Estimated by a model fitted to DFT

estimated r2SCAN+rVV10 run on MgPd(110) [Pm-3m] with an Y4C5(010) [Pbam] overlayer finished: work of separation = 2.05 J/m²